# Output of a DFT surrogate for known or invented materials (not calculations)

formula & theory & remark & energy of formation [eV atom⁻¹] \\
\hline
amorphous Si0.58Y0.42O0.895N0.597 & ML-r2SCAN & a learned potential made the glass & -2.51 \\
amorphous Y0.61Si0.39O1.499N0.13 & ML-r2SCAN & a learned potential made the glass & -3.31 \\
amorphous Si0.67Mg0.33O1.386N0.189 & ML-r2SCAN & a learned potential made the glass & -2.66 \\
amorphous Ga19Se71S10 & ML-r2SCAN+D3 & a learned potential made the glass & -0.20 \\
amorphous 65.9TiO2·17.6Sc2O3·16.5SiO2 & ML-r2SCAN & a learned potential made the glass & -3.07 \\
amorphous Si62Ta22Sc16 oxide & ML-r2SCAN & a learned potential made the glass & -3.02 \\
amorphous Si48Ti47La5 oxide & ML-r2SCAN & a learned potential made the glass & -2.99 \\
amorphous As24Ge30Ga8Te38 & ML-r2SCAN+D3 & a learned potential made the glass & 0.02 \\
amorphous Si0.94Ta0.06O1.329N0.467 & ML-r2SCAN & a learned potential made the glass & -2.32 \\
amorphous As32Te6Se62 & ML-r2SCAN+D3 & a learned potential made the glass & 0.01 \\
amorphous Al0.67Si0.33O1.473N0.128 & ML-r2SCAN & a learned potential made the glass & -2.87 \\
amorphous As11Sb15Se74 & ML-r2SCAN+D3 & a learned potential made the glass & -0.02 \\
amorphous Ge29As38Sb11Se22 & ML-r2SCAN+D3 & a learned potential made the glass & 0.01 \\
amorphous Ta59Si41 oxynitride with 38% N & ML-r2SCAN & a learned potential made the glass & -2.11 \\
amorphous Al24Ga13Te46Se17 & ML-r2SCAN+D3 & a learned potential made the glass & -0.43 \\
amorphous Si4As6Sb12Se10S68 & ML-r2SCAN+D3 & a learned potential made the glass & -0.08 \\